Surrogate-model predictions

[ML-estimated HSE06] hexagonal La2O3 (P-3m1), Al on La's site next to Zn on La's site: binding energy (positive if they attract) (Al_La(0) + Zn_La(-1) → Al_La–Zn_La(-1)) = 0.28 eV
[estimated HSE06] bixbyite In2O3, nearest-neighbor pair of a cobalt atom at an interstitial site and hafnium substituting for indium: fixed-charge binding energy for Hf_In(+1) + Co_i(+2) → Hf_In–Co_i(+3) = -0.82 eV
[surrogate HSE06] zinc-blende BAs, Mg_B-O_i complex: fixed-charge binding energy for Mg_B(-1) + O_i(0) → Mg_B–O_i(-1) = 0.34 eV
[ML-predicted HSE06] wurtzite AlN (P63mc), vacancy of N next to interstitial Li: binding energy (attraction positive) for v_N(+1) + Li_i(+1) → v_N–Li_i(+2) = -0.17 eV
[ML-predicted HSE06] HfZrO4 (Pc), Ta on Hf's site next to W on Hf's site, an ordered alloy: association energy for Ta_Hf(+1) + W_Hf(+1) → Ta_Hf–W_Hf(+2) = 0.05 eV
[ML-HSE06] monoclinic HfO2, Co interstitial with a single Al atom replacing Hf as its nearest neighbour: binding energy (positive if they attract) (Al_Hf(-1) + Co_i(+2) → Al_Hf–Co_i(+1)) = 1.36 eV
[ML-predicted HSE06] diamond, extra, interstitial Na atom beside a Si_C substitution: neutral complex dissociation energy = -0.18 eV
[ML-predicted HSE06] β-Ga2O3 (C2/m), first-neighbour pair formed by one Ta atom in place of a host Ga atom and Y on the Ga sublattice: binding energy of the +1 complex = 0.11 eV
[ML-HSE06] zinc-blende GaAs (F-43m), single F atom replacing As next to an interstitial H atom: binding energy (positive if they attract) (F_As(0) + H_i(+1) → F_As–H_i(+1)) = 1.96 eV
[ML-HSE06] silicon, interstitial K next to interstitial N: association energy for K_i(+1) + N_i(-1) → K_i–N_i(0) = 1.21 eV
[ML-HSE06] zinc-blende CdTe (F-43m), Sc on the Cd site next to a H atom at an interstitial site: binding energy, neutral complex from neutral partners = 1.01 eV
[ML-HSE06] 4H-SiC, substitutional Mg on the Si sublattice paired with a F_i interstitial: binding energy of the 0 complex = 2.03 eV
[ML-estimated HSE06] cubic AlAs, F_As-Li_Al pair: association energy for F_As(+2) + Li_Al(-2) → F_As–Li_Al(0) = 2.59 eV
[ML-estimated HSE06] anatase TiO2 (I41/amd), nearest-neighbour pair of the Mn interstitial and the Be-on-Ti substitution: binding energy for E_F pinned at the conduction band's bottom = 0.66 eV
[ML-HSE06] α-quartz SiO2, Ge on Si's site next to Se on O's site: stabilization energy of the pair in Ge_Si(0) + Se_O(+2) → Ge_Si–Se_O(+2) = 0.73 eV
[ML-predicted HSE06] rock-salt MgO, Be_Mg-P_O complex: fixed-charge binding energy for Be_Mg(0) + P_O(-1) → Be_Mg–P_O(-1) = 1.36 eV
[estimated HSE06] zircon (ZrSiO4), first-neighbour pair formed by interstitial Cl and a single Y atom replacing Si: binding energy (attraction positive) for Y_Si(0) + Cl_i(+1) → Y_Si–Cl_i(+1) = 1.1 eV
[surrogate HSE06] α-Ge, As on Ge's site next to interstitial C: binding energy (positive if they attract) (between neutral defects) = 0.71 eV
[estimated HSE06] rhombohedral LaAlO3 (R-3c), 1NN complex of the C-on-La substitution with Si at a site normally held by Al: binding energy (positive if they attract) (between neutral defects) = 2.68 eV
[surrogate HSE06 hybrid DFT] zircon-type HfSiO4, Si on the Hf site paired with a vanadium interstitial: binding energy (Si_Hf^{0} + vanadium_i^{1+} ⇌ (Si_Hf–vanadium_i)^{1+}, energy released on pairing) = 2.31 eV
[ML-estimated HSE06] monoclinic ZrO2, Sr-on-Zr substitution and an empty Zr lattice site side by side: association energy for Sr_Zr(-2) + v_Zr(0) → Sr_Zr–v_Zr(-2) = 1.11 eV
[ML-HSE06] alpha-quartz GeO2, Ca_Ge-V_Ge pair: defect-pair binding energy for Ca_Ge(0) + v_Ge(0) → Ca_Ge–v_Ge(0) = 3.5 eV
[ML-HSE06] bulk 2H-WS2, Ca at a W site paired with a Cu_i interstitial: neutral-state association energy = 2 eV
[ML-HSE06] InGaZnO4 (P2/m), substitutional P on the O site directly beside one Ge atom in place of a host In atom, an ordered alloy: fixed-charge binding energy for Ge_In(+1) + P_O(+1) → Ge_In–P_O(+2) = 0.23 eV